Every entry in this file is a machine-learned estimate of what the listed functional would return, not a calculated or measured result. Some random noise has been added.

The ML-predicted hybrid DFT (HSE06) prediction for the pairing energy (positive if bound) for neutral defects of Ca on Ge's site next to interstitial Cl in rutile GeO2 (P42/mnm) is 2.51 eV.
For a system consisting of a defect pair of vanadium on the Si site and interstitial Cu in 3C-silicon carbide, the ML-predicted hybrid DFT (HSE06) binding energy Eb for neutral pair from neutral constituents (positive means attraction) is 1.1 eV.
Q: What is the ML-predicted hybrid DFT (HSE06) pairing energy (isolated defects minus complex) for neutral defects for the complex formed by vanadium incorporated on the Zr sublattice and Al at an interstitial site in baddeleyite (ZrO2)? A: 1.8 eV.
We report the ML-predicted hybrid DFT (HSE06) binding energy Eb (neutral defects, energy cost of separating the pair) for a Li interstitial defect paired with a Ru interstitial defect in 2H-tungsten(IV) sulfide as 0.7 eV.
We consider the palladium–platinum complex (Pd(i)–Pt(i)) in cubic scandium sesquioxide (Ia-3), for which the ML-predicted hybrid DFT (HSE06) pair binding energy (isolated defects minus complex) for neutral pair from neutral constituents is about 1.8 eV.
For Ga on Cu's site next to interstitial Zn in Cu2O (Pn-3m), the binding energy (positive if they attract) (between neutral defects) expected from ML-predicted hybrid DFT (HSE06) is about 2.10 eV.
As for interstitial Li next to interstitial Zr in zinc-blende GaAs (F-43m), the binding energy (neutral pair from neutral constituents, positive = bound) with ML-predicted hybrid DFT (HSE06) comes out at 0.33 eV.
